Learned estimates of DFT results for possibly hypothetical materials.

Ba4GaIr2 (No. 166) by ML-r²SCAN → compression modulus 20.8 GPa
Zr12As6PPd3 (No. 139) by ML-r²SCAN → shear modulus μ 61 GPa
Tl3VO4 (P3) by ML-r2SCAN+rVV10 → compression modulus 25.3 GPa
In0.1875Ga0.8125N/Al0.125Ga0.875N on GaN(0001) by ML-HSE06 + spin-orbit coupling (remark: this method failed a lab check) → CBM of Al0.125Ga0.875N relative to In0.1875Ga0.8125N 0.67 eV